Estimates, from a fitted model

Property summary for Ca3Al2P4: ML-estimated Debye θ, 383 K.
Property summary for Gd6OsBi2: ML-estimated highest optical phonon frequency, 4.69 THz.
Property summary for CrFO: ML-estimated work function, 5.90 electron-volts.
Property summary for TiNF (R-3m): ML-estimated lattice constant, 3.793 Å.
Property summary for MnCuO3 (R-3c): ML-estimated formation enthalpy, -1.43 eV/atom.
Property summary for SrCuPdS3 (Pnma): ML-estimated band-gap energy, 1.5 electronvolts.
Property summary for Na5.8K0.2Sn2S7: ML-estimated work function, 4.76 electron-volts.
Property summary for RbLaBrF7: ML-estimated highest optical phonon frequency, 14.6 THz.
Property summary for SrLiP: ML-estimated electron effective mass, 0.48 m₀.
Property summary for Pb0.4Sr0.6S: ML-estimated low-frequency dielectric constant, 32.
Property summary for Y2PbS4: ML-estimated band-gap energy, 1.7 electronvolts.
Property summary for LiCuCO3F: ML-estimated volume per atom, 10.43 Å³.
Property summary for Mn(BiO3)2: ML-estimated band-gap energy, 1.5 electronvolts.
Property summary for Ga2PtSe2S2: ML-estimated room-temperature thermal conductivity, 1.5 W/m·K.
Property summary for Pb0.57Sn0.43S: ML-estimated band-gap energy, 1.1 electronvolts.
Property summary for Be3Ga2O18Si6: ML-estimated Debye θ, 637 K.